To the reader: each result here is what a machine-learned model estimates the named functional would give, not a calculation or measurement. Some random noise has been added.

Our ML-r²SCAN estimate of the work of separation (relaxed, with the impurity staying on whichever surface gives the lower energy) for the Ir (111)/ruthenium diboride-type RuB2 (110) junction incorporating a sheet density of 1.1e15 F atoms per cm² (remark: not checked against measurements) is 0.2 J/m2.
Estimated work of separation after relaxation for the RuAl (110)/β-YF3-type YF3 (111) boundary decorated with 0.50 ML of Mg (remark: not checked against measurements) (ML-r²SCAN): 0.8 J/m2.
Within ML-r²SCAN, the work of separation (relaxed separated slabs minus the joined interface, per unit area, with the impurity on its preferred side) for Co (0001) on B-type pentoxide-type Ta2O5 (100) with H at an areal density of 12.5 nm^-2 between them (remark: not checked against measurements) comes to 0.1 J/m2.
For the Pt (111)/antifluorite-type Li2O (111) stack with 4.8 atoms of F per square nanometre between the layers (remark: this method failed a lab check: a work of adhesion's change between two substrates), the ML-r2SCAN+rVV10 interfacial work of separation (both surfaces relaxed, impurity retained by the one that binds it more strongly) is 0.9 J/m2.
The ML-r²SCAN prediction for the relaxed film-substrate work of separation of a layer of Ru (0001) on a substrate of rhombohedral perovskite-type LaAlO3 (10-10) with 1.3e15 atoms/cm² of O sandwiched between them (remark: not checked against measurements) is 0.7 J/m2.
With the ML-r²SCAN functional, the film-substrate work of separation (including relaxation, with the impurity remaining on the surface where it is more stable) for Cd (0001) on molybdenum disilicide-type MoSi2 (110) with 7.6 atoms of B per square nanometre where the two meet (remark: not checked against measurements) works out to 1.3 J/m2.
For Ga (010) on rock salt-type NaF (001) with H at 11.5 atoms per nm² trapped beneath the film (remark: this method failed a lab check: a work of adhesion's change between two substrates), ML-r2SCAN+rVV10 gives the work of separation (relaxed separated slabs minus the joined interface, per unit area, with the impurity on its preferred side) as 0.22 J/m2.
For a layer of Ag (001) on a substrate of rock salt-type TiN (001) with 1.4e15 Al atoms per square centimetre sandwiched between them (remark: not checked against measurements), the work of separation after relaxation at the ML-r²SCAN level of theory is 1.3 J/m2.
Modelling Al3Sc (111) on SiC (11-20) (4H type) with 4.7 B atoms per square nanometre where the two meet (remark: this method failed its lab check) with ML-r2SCAN+rVV10, one finds that the relaxed work of separation (cost per unit area of detaching the film, with the impurity on the more favourable face) is 3.1 J/m2.
